# Estimates from a network trained on simulations for materials that may not exist (not calculations)

We ran ML-HSE06 hybrid DFT on C$_{6}$H$_{5}$ClIN (#19) and found that its estimated band gap E$_{g}$ is 4.1 eV.

When non-crystalline Ge–Si–As–S (12 at.% Ge, 10 at.% Si, 18 at.% As and 60 at.% S) is calculated with an ML model of a learned potential, the mass density ρ$_{m}$ is 2.5 g cm⁻³.

When S8H4NaNO2 (P21/c) is calculated with ML-HSE06 hybrid DFT, the estimated band gap E$_{g}$ is 3.6 eV.

We ran ML-r2SCAN meta-GGA on amorphous SiO2/HfO2 with an oxide layer of 75% In and 25% Dy (remark: a learned potential made the glass; this method failed a lab check; the HfO2 is largely crystalline) and found that its ΔV$_{T}$ is -0.20 V.

We ran ML-r2SCAN+rVV10 on K$_{2}$CaPbCl$_{6}$ (#14) and found that its hole effective mass m$_{p}$* is 4 m0.

When Zr$_{3}$TiSn$_{4}$O$_{12}$ (#1) is calculated with ML-r2SCAN meta-GGA, the shear modulus μ is 40 GPa.

When AuCo/a-SiO$_{2}$ is calculated with ML-r2SCAN meta-GGA (remark: a learned potential made the glass; this method failed a lab check), the effective work function of the metal on the dielectric is 4.6 eV.

We ran ML-HSE06 hybrid DFT on Cs2PtBr6 (R-3) and found that its estimated band gap E$_{g}$ is 2.6 eV.

When bilayer MnS2 is calculated with ML-r2SCAN+rVV10 (remark: this method failed a lab check), the separation energy per unit area is 0.30 J/m².

When F vacancy in RbCaF3 (Pnma) is calculated with ML-r2SCAN with HSE06 band edges (remark: further charges may be stable), the (0/−) CTL above the VBM is 8.4 eV.

When KTaF6 (R-3) is calculated with ML-HSE06 hybrid DFT, the estimated band gap E$_{g}$ is 8.8 eV.

When a dilute Si solute in Ag (Fm-3m) is calculated with ML-r2SCAN meta-GGA, the solution energy referenced to the solute's elemental chemical potential is 0.9 eV.